Approximate values from a learned model for possibly hypothetical materials (not first-principles results):

Ir3Ru4 in R-3m, (10-17) surface by ML-r²SCAN -> surface energy 2.74 J/m²
Pb3(AsO4)2 in P422 by ML-HSE -> electronic permittivity 4.08
amorphous Sn0.6Zn0.4O1.16N0.29 on GaN by ML-r2SCAN with hybrid band edges (remark: a learned potential made the glass; this method failed a lab check) -> electron barrier -1.00 eV
AgBi2RuO6 in #146 by ML-r²SCAN -> estimated band gap 0.76 eV